Neural-network predictions for real and hypothetical materials.

- GeAs2S5 in #32, As-on-Ge antisite defect, in the growth limit that most favours this defect: ML-r2SCAN with HSE06 band edges (remark: further charges may be stable) E_form at the VBM (q = +2) -0.11 eV
- ZnSe in #216, native Se interstitial, in the growth limit that most favours this defect: ML-r2SCAN with HSE06 band edges (remark: further charges may be stable) E_form at the VBM (q = +2) 1.98 eV
- AuAsS4 in #2, native Au interstitial, in the growth limit that most favours this defect: ML-r2SCAN+rVV10 with HSE06 band edges (remark: further charges may be stable) E_form at the VBM (q = +2) 0.37 eV
- Ba2P2Se6 in #14, substitutional N on the Se site, in the growth limit that most favours this defect: ML-r2SCAN+rVV10 with HSE06 band edges (remark: further charges may be stable) E_form at the VBM (q = +2) 2.34 eV
- stannite-type Cu2MgSnSe4, Sn monovacancy, in the growth limit that most favours this defect: ML-r2SCAN with HSE06 band edges (remark: further charges may be stable) E_form at the VBM (q = +2) 2.49 eV
- Ga2Ti2O7 in #14, substitutional Sr on the Ga site, in the growth limit that most favours this defect: ML-r2SCAN with HSE06 band edges (remark: further charges may be stable) E_form at the VBM (q = +2) 1.52 eV
- SrAl2S4 in #62, S-on-Al antisite defect, in the growth limit that most favours this defect: ML-r2SCAN with HSE06 band edges (remark: further charges may be stable) E_form at the VBM (q = +2) 0.28 eV
- Ag2CdGeSe3S in C2, Ge vacancy, in the growth that favours it most: ML-r2SCAN with HSE06 band edges (remark: further charges may be stable) E_form at the VBM (q = +2) 1.44 eV